Estimates, from a fitted model

# ML-estimated band gap [electronvolts]; ML-estimated melting point [kelvin]; ML-estimated relative permittivity
KSbS1.8Se0.2O8, 3.91 841 10.2
RbSe2Tl3, 1.03 811 19.1
Sr1.8Ca0.2V2Se3O15, 2.85 1064 11.0
Lu0.6Dy0.4VO4, 3.63 1999 11.0
Cu2.07Zn1.06Sn0.516Ge0.344Si0.1Se4, 1.23 1126 11.8
Ba3SeO2, 3.25 1891 17.4
B6P0.95Sb0.05, 3.28 2417 7.6
N0.2As0.8I3 (#148), 1.98 378 8.6
Mg3InAgGe2Se9, 1.97 1119 10.1
RbZr3HgN3O3, 2.49 1674 22.5
BaNaB5O8.95S0.05, 4.41 1098 6.7
Ga0.8As1.2O0.15, 1.14 1127 14.7
AgGa2PSe2, 1.74 1195 10.5
CuPt0.92Ir0.08O3, 1.07 1294 13.0
Eu0.6Ba0.4H2, 1.81 1077 11.5
Ba1.98Sr0.02PdF6 (Cmce), 3.19 1285 6.7